ML estimates for materials that may not exist (not calculations).

Hf5MoSi2 (P-4m2) by ML-r2SCAN meta-GGA -> current spin polarisation P 3 %
Cu2ScF8 (C2/m) by ML-r2SCAN meta-GGA -> current spin polarisation P 57 %
Ti2Ni21B6 (Fm-3m) by ML-r2SCAN meta-GGA -> current spin polarisation P 9 %
Sr11Y3Cu2Bi2O6 (Pc) by ML-r2SCAN+rVV10 -> current spin polarisation P -7 %
NiPd2Pt6 (Immm) by ML-r2SCAN meta-GGA -> current spin polarisation P 5 %
MgZn2Cr3O8 (R-3m) by ML-r2SCAN+U -> current spin polarisation P 100 %
Nb3Mo8Co (R3m) by ML-r2SCAN meta-GGA -> current spin polarisation P -11 %
AgZr3Cu4 (I4/mmm) by ML-r2SCAN meta-GGA -> current spin polarisation P -15 %
Sm2Ni12P7 (P-6) by ML-r2SCAN meta-GGA (remark: 4f moments left out) -> current spin polarisation P 12 %
CoAuIn4 (P4/mmm) by ML-r2SCAN meta-GGA -> current spin polarisation P 38 %
CaScSi2Mo2 (P-1) by ML-r2SCAN meta-GGA -> current spin polarisation P 7 %
Y5IrAu4 (Im-3) by ML-r2SCAN meta-GGA -> current spin polarisation P 2 %
Sr2MnPt3As4 (P-4m2) by ML-r2SCAN meta-GGA -> current spin polarisation P 19 %
ZrCuAsH (Cmmm) by ML-r2SCAN meta-GGA -> current spin polarisation P 2 %
Fr6IrTe12 (R-3) by ML-r2SCAN meta-GGA -> current spin polarisation P -36 %
HfV3 (P6_3/mmc) by ML-r2SCAN meta-GGA -> current spin polarisation P 2 %
Ti8Cu3Pd12W (P4/mmm) by ML-r2SCAN meta-GGA -> current spin polarisation P -7 %
BeRu8 (I4/mmm) by ML-r2SCAN meta-GGA -> current spin polarisation P -1 %
Nb5Co6Ga (Cmmm) by ML-r2SCAN meta-GGA -> current spin polarisation P 54 %
Hf5V5Ge6 (I4/mcm) by ML-r2SCAN meta-GGA -> current spin polarisation P -2 %
BeCr2Te4 (Fd-3m) by ML-r2SCAN+rVV10 -> current spin polarisation P 56 %
La5Y5Ni2Bi6 (C2/m) by ML-r2SCAN meta-GGA -> current spin polarisation P 16 %
Ti3Ni4Ir2Pt4Rh3 (P-6m2) by ML-r2SCAN meta-GGA -> current spin polarisation P 6 %
Ti2CoPt4Rh (P4mm) by ML-r2SCAN meta-GGA -> current spin polarisation P 5 %